crystal, functional, predicted bandgap of the first layer [eV]
GaAs0.625P0.375/In0.4375Ga0.5625As on GaAs(110), ML-HSE06+SOC, 1.6